monoclinic TiP₂O₇ (titanium pyrophosphate) in C2/c, No. 15, silicon replacing phosphorus (Si_{P}), in the growth that favours it most
functional: ML-r²SCAN with HSE06 band edges
remark: further charges may be stable
formation energy with Fermi level in mid gap: 1.24 eV

triclinic Ni₁₁O₂(AsO₄)₆ in P-1, No. 2
functional: ML-r²SCAN+U
formation energy: -1.39 eV/atom

trigonal La₂O₂(CN₂) (lanthanum dioxymonocyanamide) in P-3m1, No. 164, lanthanum vacancy diffusion, ion charge: 3, path: the easiest
functional: ML-r²SCAN on a learned potential's paths
migration barrier: 2.37 eV

Li7Cd4PoO5 in Pmm2, (001) surface
functional: ML-r2SCAN
surface energy: 0.32 J/m2

ScInO3 in R-3, Mg on In's site
functional: ML-r²SCAN with HSE06 band edges
remark: further charges may be stable
transition level above valence band (0/-1): 0.95 eV

orthorhombic Ra₂SiO₄ in Pnma, No. 62
functional: ML-r2SCAN
hole mass: 4.2 m_e

In(001)/1L-PbI₂
functional: ML-r²SCAN+rVV10
unrelaxed work of separation: 0.24 J/m²

TiH₂ contact to Ga₂AsP(001)
functional: ML-r2SCAN
interface energy: 0.82 J/m²

tetragonal NbO₂ (niobium dioxide) in I4₁/a, No. 88, neutral missing niobium atom (v_{Nb}), Nb-rich
functional: ML-r2SCAN
formation energy: 2.24 eV

tetragonal ZnIn₂O₄ (zinc indate) in P4/n, No. 85, (001) surface plane
functional: ML-r2SCAN
surface energy: 1.03 J/m2

B13Se2 in C2/m
functional: ML-r2SCAN
remark: without LO-TO splitting
highest zone-center phonon: 1144 cm-1

a-(B₀.₇₁Ga₀.₂₉)₂O₃
functional: ML-r2SCAN
remark: a learned potential made the glass
static dielectric constant: 5.36

trigonal Ti₈Ga₂C₃Se₃ in P-3m1, No. 164
functional: ML-r2SCAN
plasma frequency: 2.27 eV

orthorhombic N₅As₃Te₃ in Pmm2, No. 25
functional: ML-HSE06
formation energy: 0.26 eV/atom

interface of SrHf₀.₅Ge₀.₅O₃ with CaHf₀.₂₅Sn₀.₇₅O₃, coherently strained to (001)-oriented LaAlO₃
functional: an ML model of a dielectric-dependent hybrid with spin–orbit coupling
remark: this method failed a lab check
electron barrier from the first layer into the second: -1.22 eV

triclinic CaSiF₆ (calcium hexafluorosilicate) in P-1, No. 2, (10-1) surface plane, from the bulk band edges
functional: ML-HSE06
ionization potential: 10.94 eV

HfCoP4 in Cm
functional: ML-r2SCAN
predicted band gap: 0.00 eV

orthorhombic SrMnF₄(010) slab in Cmc2₁, No. 36
functional: ML-r²SCAN+U
ionization potential: 5.77 eV

a-Si₃₈.₁Sr₄.₂O₁₂.₁N₄₅.₆
functional: ML-r2SCAN
remark: a learned potential made the glass
static dielectric constant: 8.7

TiNi2Ga on AlSb(001)
functional: ML-r2SCAN
interface energy: 0.75 J/m²

cubic ZrRuIrIn(221) slab in F-43m, No. 216
functional: ML-r2SCAN
adsorption energy of H by r2SCAN: -0.97 eV

orthorhombic MgZn₂O₃(130) slab in Immm, No. 71
functional: ML-r2SCAN
ionization potential: 5.05 eV

TaN(11-20) [P-62m]/zinc-blende AlSb(110) Schottky contact, lattice match 2
functional: ML-r²SCAN+rVV10 with HSE06 band edges
remark: this method failed a lab check
electron barrier: 0.96 eV

interface of In₀.₁₂₅Al₀.₆₈₇₅Ga₀.₁₈₇₅P with In₀.₁₈₇₅Al₀.₅₆₂₅Ga₀.₂₅As, coherently strained to (001)-oriented GaAs₀.₅P₀.₅
functional: ML-HSE06 with spin–orbit coupling
remark: this method failed a lab check
electron barrier from the first layer into the second: 0.23 eV